Surrogate-model predictions for known or invented materials (not first-principles results).

According to ML-r2SCAN, orthorhombic ZnErCsO3 [Cmcm, #63] has an electron effective mass of 0.40 m_e. At the ML-r2SCAN+rVV10 level, Cs2Mo2O7 [Cc] shows an electron effective mass of 11.5 m_e.